Surrogate-model predictions

ML-HSE06 run on polar orthorhombic HfO2, one Ta atom in place of a host Hf atom next to W occupying one Hf site (remark: shallow levels aren't counted) finished: energy of the 0/-1 transition above the valence band top = 4.73 eV
surrogate HSE06 run on A-type La2O3, Sc on La's site next to interstitial H finished: binding energy with the Fermi level at mid-gap = 0.43 eV
ML-estimated HSE06 run on diamond cubic Si [Fd-3m], nearest-neighbor pair of Au on the Si site and Au substituting for Si finished: binding energy when E_F lies at mid-gap = 1.57 eV
ML-estimated HSE06 run on α-quartz SiO2 [P3221], Be on Si's site next to Se on O's site finished: complex binding energy, Be_Si(0) + Se_O(+1) → Be_Si–Se_O(+1) = 5.03 eV
estimated HSE06 run on 4H-SiC [P63mc], complex of an extra Fe atom between lattice sites and the P-on-Si substitution at nearest-neighbour separation (remark: shallow levels aren't counted) finished: E(+2/+1) − E_VBM = 1.54 eV
surrogate HSE06 run on monoclinic Ga2O3, complex of titanium in place of one gallium atom and titanium in place of one gallium atom finished: binding energy for Ti_Ga(0) + Ti_Ga(+1) → Ti_Ga–Ti_Ga(+1) = 0.1 eV
ML-HSE06 run on wurtzite GaN [P63mc], Ga vacancy as a nearest neighbour of the Li_Ga substitutional defect (remark: shallow levels aren't counted) finished: -3/-4 level relative to the VBM = 2.61 eV
estimated HSE06 run on rutile SnO2 [P42/mnm], complex of In on the Sn sublattice and a single La atom replacing Sn at nearest-neighbour separation (remark: shallow levels aren't counted) finished: 0/-1 level relative to the VBM = 0.91 eV
surrogate HSE06 run on bixbyite indium(III) oxide, In vacancy defect neighboring interstitial vanadium finished: binding energy (positive if they attract) (v_In(0) + vanadium_i(+2) → v_In–vanadium_i(+2)) = 3.42 eV
surrogate HSE06 run on wurtzite AlN, complex of substitutional carbon on the nitrogen sublattice and a nitrogen interstitial (remark: shallow levels aren't counted) finished: position of the +1/0 level above the VBM = 1.75 eV
ML-estimated HSE06 run on 2H-MoS2, W-on-Mo substitution and substitutional Ta on the Mo site side by side finished: binding energy in the neutral charge state = -0.13 eV
estimated r2SCAN run on Sc2O3 [Ia-3], Se_O–V_O complex [0], bixbyite finished: migration enthalpy = 3.13 eV
surrogate HSE06 run on HfSiO4 [I41/amd], Ta on Si's site next to Ti on Si's site finished: energy gain upon Ta_Si(+1) + Ti_Si(-1) → Ta_Si–Ti_Si(0) = 0.59 eV
ML-estimated r2SCAN run on InP [F-43m], N on interstitial sites [-1], zinc-blende finished: kinetic barrier to long-range diffusion = 1.43 eV
ML-estimated HSE06 run on zinc-blende CdTe, Sn on Cd's site next to interstitial Be finished: binding energy for Sn_Cd(0) + Be_i(0) → Sn_Cd–Be_i(0) = 0.61 eV
estimated HSE06 run on Hf0.5Zr0.5O2 in hafnia's polar orthorhombic form, with Hf and Zr in alternate (001) planes, one H atom in an interstitial position adjacent to substitutional Ta on the Zr site (remark: shallow levels aren't counted) finished: ε(+2/0) referenced to the valence band edge = 3.77 eV
estimated HSE06 run on InGaZnO4 [P2/m], nearest-neighbour configuration of Y substituting for Ga and one Cd atom in place of a host Ga atom, an ordered alloy finished: binding energy evaluated at the conduction band's bottom = 0.05 eV
ML-estimated HSE06 run on α-Al2O3 [R-3c], one As atom in place of a host O atom immediately neighbouring Mg on the Al sublattice finished: binding energy when E_F lies at the conduction band's bottom = -0.65 eV
estimated HSE06 run on germanium, Si on Ge's site next to Sn on Ge's site finished: binding energy (positive if they attract) (Fermi level at mid-gap) = 0.01 eV
ML-estimated HSE06 run on In0.5Ga0.5As, with In and Ga in alternate (001) planes (the real alloy is mostly random), vacancy of Ga next to interstitial Fe (remark: shallow levels aren't counted) finished: transition level above valence band (-1/-2) = 0.52 eV
ML-HSE06 run on SiGe, ordered as zinc blende (the real alloy is random), C on Ge's site next to P on Ge's site (remark: shallow levels aren't counted) finished: transition level below conduction band (+1/0) = 0.09 eV
surrogate HSE06 run on β-Si3N4, Br_N-Ge_Si pair finished: complex binding energy, Br_N(0) + Ge_Si(0) → Br_N–Ge_Si(0) = 1.51 eV
ML-predicted HSE06 run on zinc-blende GaP, O on P's site next to Ta on Ga's site (remark: shallow levels aren't counted) finished: energy of the +2/+1 transition above the valence band top = 0.29 eV
ML-HSE06 run on ZrSiO4 [I41/amd], vacancy-mediated Cl diffusion, zircon-type, on O's site, paired with a vacancy of O, charge -1 finished: activation energy for migration = 4.33 eV
surrogate HSE06 run on monoclinic ZrO2, nearest-neighbour configuration of Sc occupying one Zr site and one Zn atom in place of a host Zr atom finished: binding energy with pair and constituents neutral = 0.92 eV
surrogate HSE06 run on fluorite CaF2, C_F-Co_i pair finished: charge-conserving binding energy for C_F(+1) + Co_i(+1) → C_F–Co_i(+2) = 1.41 eV
ML-r2SCAN run on TaN [P-6m2], vacancy-mediated Ge_N (V_N partner), WC-type finished: migration barrier = 5.12 eV
surrogate HSE06 run on cuprite (Cu2O), vacant Cu site as a nearest neighbour of N on the O sublattice finished: Fermi-level-dependent binding energy at the conduction band's bottom = -0.88 eV
surrogate HSE06 run on B4 ZnO, Ta substituting for Zn and S on the O sublattice on neighbouring sites finished: stabilization energy of the pair in S_O(0) + Ta_Zn(+1) → S_O–Ta_Zn(+1) = -0.01 eV
ML-HSE06 run on zinc-blende GaAs, complex of carbon substituting for gallium and lutetium at a gallium site finished: energy gain upon C_Ga(-1) + Lu_Ga(0) → C_Ga–Lu_Ga(-1) = 0.46 eV
estimated HSE06 run on zinc-blende AlAs, Fe on Al's site next to Sr on Al's site finished: binding energy (positive if they attract) (Fe_Al(0) + Sr_Al(-1) → Fe_Al–Sr_Al(-1)) = 0.2 eV